ML estimates:

ML-r²SCAN run on RuRhCl6 in No. 2 (remark: without LO-TO splitting) finished: top zone-centre optical mode = 355 1/cm